All values below are estimates from a machine-learned model of what the named method would give, not calculations or measurements. Some random noise has been added.

The relaxed separation work obtained with ML-estimated r2SCAN+rVV10 for Rh(111) on calcite-type CaCO3(10-14) with 0.15 ML of H where the two meet (remark: this method failed a lab check: a work of adhesion's change between two substrates) is about 0.8 J/m².
Evaluating the film-substrate work of separation (including relaxation, with the impurity remaining on the surface where it is more stable) for the Ti(0001)/Sr-ended SrHfO3(010) (orthorhombic perovskite structure) boundary decorated with S at a coverage of 3/4 ML (remark: this method failed a lab check: a work of adhesion's change between two substrates) with ML-estimated r2SCAN+rVV10 gives 0.93 J/m².
ML-estimated r2SCAN+rVV10 | Ru(0001) on B-type pentoxide-type Nb2O5(111) with 7.9 atoms/nm² of Zr where the two meet (remark: this method failed a lab check: a work of adhesion's change between two substrates) | separation energy per unit area (after relaxation, impurity kept on the side that minimizes the energy) | 3.6 J/m2
As for Ni(111) on α-silicon nitride-type Si3N4(0001) with Mn at a coverage of 3/4 ML where the two meet (remark: this method failed its lab check), the relaxed separation work (lower of the values for leaving the impurity on the film or on the substrate) with ML-estimated r2SCAN+rVV10 comes out at 3.1 J/m².
The ML-estimated r2SCAN+rVV10 value of the relaxed work of separation (cost per unit area of detaching the film, with the impurity on the more favourable face) for TiSi-ended Ti5Si3(10-11) (Mn5Si3 structure) coated with In(101), with B at a coverage of 0.58 ML at the boundary (remark: this method has passed no lab check, and failed one on pairs that react) is 1.8 J/m².
Density functional theory with ML-estimated r2SCAN puts the work of separation (relaxed, with the impurity staying on whichever surface gives the lower energy) for W(110) on SrO-ended cubic perovskite-type SrTiO3(001) with Mn at a dose of 1.2e15 cm^-2 between them (remark: not checked against measurements) at 1.5 J/m2.
For the work of separation (relaxed separated slabs minus the joined interface, per unit area, with the impurity on its preferred side) of Ru(0001) in contact with B-ended aluminium diboride-type ScB2(11-21) across an interface containing 10.3 atoms/nm² of B (remark: this method has passed no lab check, and failed one on pairs that react), ML-estimated r2SCAN+rVV10 yields about 4.6 J/m².
ML-estimated r2SCAN predicts the work of separation for 4H-type SiC(11-20) covered first with H at a coverage of 0.88 ML and then with Cu(001) (remark: not checked against measurements) to be about 0.5 J/m2.
Modelling the Au(111)/bixbyite-type Sc2O3(110) interface after the addition of 0.83 ML of B (remark: not checked against measurements) with ML-estimated r2SCAN, one finds that the relaxed work of separation (impurity left on the energetically preferred surface) is 1.6 J/m².
Note on Pd(111) deposited over 7.0e14 C atoms per square centimetre on polar orthorhombic hafnia-type HfO2(210) (remark: this method failed a lab check: a work of adhesion's change between two substrates): work of separation after relaxation with ML-estimated r2SCAN+rVV10 is about 1.23 J/m2.
For an overlayer of In(101) on FeB-type TiSi(001) with 13.6 atoms of N per square nanometre at the buried interface (remark: not checked against measurements), the interfacial work of separation expected from ML-estimated r2SCAN is 0.57 J/m².
The relaxed work of separation (impurity left on the energetically preferred surface) obtained with ML-estimated r2SCAN+rVV10 for Ga2O3(100) (β-gallia structure) covered first with Cl at 1/3 monolayer coverage and then with W(110) (remark: this method failed a lab check: a work of adhesion's change between two substrates) is 0.45 J/m2.
ML-estimated r2SCAN work of adhesion (energy per area to part the interface into relaxed surfaces, leaving the impurity where the energy is lower) for Cu(111) deposited over 5.2 O atoms per square nanometre on Sc-ended aluminium diboride-type ScB2(0001) (remark: not checked against measurements): 1.61 J/m².
For Ag(111) in contact with rock salt-type TiN(110) across an interface containing C at 0.40 monolayer coverage (remark: this method has passed no lab check, and failed one on pairs that react), we find the ML-estimated r2SCAN+rVV10 work of adhesion (energy per area to part the interface into relaxed surfaces, leaving the impurity where the energy is lower) to be 1.7 J/m².
ML-estimated r2SCAN puts the interfacial work of separation for a film of Rh(001) on O-ended PdCoO2(0001) (delafossite structure) with H at 9.7 atoms per nm² at the interface (remark: not checked against measurements) at 1.0 J/m².
